These calculated values have been blurred a little, so none is exact.

Q: What is the approximate r²SCAN+rVV10 with HSE06 band edges hole barrier from the lower sheet into the upper for a Bi2Te2Se/SnSe2 van der Waals heterostructure (remark: this method failed a lab check: barrier for holes)? A: -0.6 eV.
Applied to Au on Si's site next to In on Si's site in diamond cubic Si (Fd-3m), approximate DFT (r2SCAN) gives the transition level above valence band (-1/-2) as 1.0 eV.
For reference, the approximate DFT (r2SCAN) binding energy (positive if they attract) (Na_Mg(-1) + v_Mg(0) → Na_Mg–v_Mg(-1)) for the Na-vacancy pair (Na_Mg–V_Mg) in periclase (MgO) is -0.22 eV.
The approximate hybrid DFT (HSE06) result for the transition level above valence band (0/-1) of the Li-Mg pair (Li_Zn–Mg_Zn) in monoclinic InGaZnO4 (P2/m, an ordered alloy) is 0.76 eV.
Using approximate hybrid DFT (HSE06), we find that the binding energy (positive if they attract) (between neutral defects) for the La-vacancy pair (La_Zr–V_O) in monoclinic ZrO2 (P2_1/c) is 3.8 eV.
In this work, the binding energy (positive if they attract) (between neutral defects) for the Sn-Sn pair (Sn_Zn–Sn_Zn) in B4 ZnO at the approximate hybrid DFT (HSE06) level is 0.3 eV.
For PdCu on Ge(111) (remark: this method failed its lab check), approximate r²SCAN with HSE06 band edges gives the hole barrier as 0.10 eV.
Applied to B incorporated on the Si sublattice (B_Si) in alpha-quartz SiO2 (P3_221), approximate DFT (r2SCAN) gives the transition level above valence band (0/-1) as 1.24 eV.
